Within ML-DFT (r2SCAN), Sc4Sr3Cs4F22 (space group P63mc, No. 186) is found to have a hole mass of 35 m0.

Within ML-r2SCAN+rVV10, monolayer WS2 on NiSi2(110) is found to have an unrelaxed work of separation W_sep of 0.36 J/m^2.

the (1 1 -1) Ba3P3BrCl2O9 surface (space group C2/c, No. 15) was studied in ML-DFT (r2SCAN), where its surface energy γ equals 0.37 J/m^2.

niobium monoboride (001) deposited on Bi2Al4O9 (010) was studied in ML-r2SCAN+rVV10 with HSE06 band edges (remark: this method failed a lab check), where its n-SBH equals 0.90 eV.

the triiron silicide/zinc oxide (000-1) contact was studied in ML-r2SCAN with HSE06 band edges (remark: this method failed a lab check), where its n-SBH equals -0.26 eV.

a strontium (111) coating on lanthanum oxyorthosilicate (−101) was studied in ML-r2SCAN+rVV10 (remark: this method failed a lab check), where its W_sep equals 0.82 J/m^2.

Within ML-r2SCAN+D3, non-crystalline Si–S (28 at.% Si and 72 at.% S) (remark: a learned potential made the glass) is found to have an estimated band gap (tail states excluded) of 3.09 eV.

TmCsSe2 (space group P63/mmc, No. 194) was studied in ML-r2SCAN+rVV10, where its hole mass equals 0.84 m0.

Within ML-RPBE, the (1 1 1) PtCo4Pd3 surface (space group P4/mmm, No. 123) is found to have a RPBE adsorption energy of N of 0.11 eV.

A substitutional yttrium impurity at the zinc site in ordered Cd0.5Zn0.5Se (space group P-4m2, No. 115) (in the growth regime where the defect forms most readily) was studied in ML-r2SCAN+rVV10 with HSE06 band edges (remark: further charges may be stable), where its defect formation energy E^f for a mid-gap Fermi level equals 0.66 eV.

the (0 1 -1) SnZn15P8N24 surface (space group P1, No. 1) (from the bulk band edges) was studied in ML-hybrid DFT (HSE06), where its IP equals 5.09 eV.

Within ML-r2SCAN+rVV10, the zinc (0001)/monolayer zirconium nitride chloride contact is found to have an unrelaxed work of separation W_sep of 0.31 J/m^2.